LuCuFeO4(11-20) surface (space group R3m); ML-r²SCAN+U; surface energy: 1.16 J/m²
crystalline TaVN2 on top of a-ZrO2, interfacial oxygen 2 nm⁻²; ML-r²SCAN (remark: a learned potential made the glass; this method failed a lab check); effective work function: 4.05 eV